README: all listed values are machine-learned estimates of what the stated method would give and should not be cited as calculations or measurements. Some random noise has been added.

ML-HSE06 puts the E_bind (neutral pair from neutral constituents, positive means attraction) for Y on Si's site next to interstitial Nb in diamond cubic Si (Fd-3m) at about 2.4 eV.
The overall cluster binding energy (all species neutral, positive when more stable than the fully separated parts) obtained with ML-HSE06 for the PInV complex in diamond cubic Si is about 3.7 eV.
The ML-HSE06 result for the pairing energy for neutral pair from neutral constituents (> 0 is attractive) of barium incorporated on the silicon sublattice adjacent to magnesium incorporated on the silicon sublattice in zinc-blende SiGe (F-43m, ordered alloy phase) is about 1.10 eV.
The predicted pairing energy (neutral pair from neutral constituents, > 0 is attractive) for substitutional cobalt adjacent to substitutional bismuth in Ge, using ML-HSE06, is 1.4 eV.
The ML-HSE06 functional places the pair binding energy (neutral defects, isolated defects minus complex) for In on Ge's site next to interstitial Pd in diamond-cubic Ge (Fd-3m) at about 1.3 eV.
The pairing energy (neutral defects, positive if bound) that ML-HSE06 assigns to the complex formed by Ge-site Sb and Si-site Al (Sb_Ge–Al_Si) in zinc-blende Si₀.₅Ge₀.₅ (F-43m, ordered alloy phase) is 1.6 eV.
We report the ML-HSE06 interstitial-to-cluster binding energy for an interstitial Zn atom trapped by the vacancy-dopant cluster As3V in Si (remark: all defects neutral) as 4.50 eV.
Next is a vacancy with two Be and two In on neighbouring lattice sites in diamond-cubic germanium, where ML-HSE06 puts the full dissociation energy (cost of separating the cluster into a vacancy and individual dopants, all neutral) at 3.13 eV.
As for the Zn–Cd complex (Zn$_{\mathrm{Si}}$–Cd$_{\mathrm{Si}}$) in zinc-blende SiGe (atomically ordered alloy), the E$_{bind}$ (neutral pair from neutral constituents, isolated defects minus complex) with ML-HSE06 comes out at 0.56 eV.
The ML-HSE06 prediction for the binding energy (positive if they attract) (between neutral defects) of substitutional W on the Si site neighboring substitutional Sn on the Si site in zinc-blende Si$_{0.5}$Ge$_{0.5}$ (F$\bar{4}$3m, ordered alloy structure) is 0.5 eV.
